ZnRe in P21/m was studied in ML-r2SCAN, where its imaginary part of the dielectric constant due to interband transitions at 2 eV equals 26. Within ML-r²SCAN and HSE06, CaGeWO6 in No. 33 is found to have a reflectivity below the band gap of 0.12. Within ML-r2SCAN, Pd5Pt6Ga in No. 71 is found to have a largest principal plasma frequency of 4.9 eV. Bi3SbO7 in C2221 was studied in ML-r²SCAN shifted to the HSE06 gap with spin–orbit coupling, where its estimated absorption onset energy minus bandgap equals 0.25 eV. Within ML-r2SCAN, Sr7Cd9P12O46 in No. 3 is found to have an elastic tensor component C13 of 60 GPa. Within ML-r2SCAN, Ti4Mo2V5 in Ibam is found to have a resistivity–mean free path product along the worst axis of 22 ×10⁻¹⁶ Ω m². ScPt3 on GaN(10-10) was studied in ML-r²SCAN with HSE06 band edges (remark: this method failed a lab check), where its hole Schottky barrier equals 2.1 eV. Within ML-r²SCAN+rVV10, C4H11N2O6As in No. 46 is found to have an estimated direct band gap of 4.8 eV.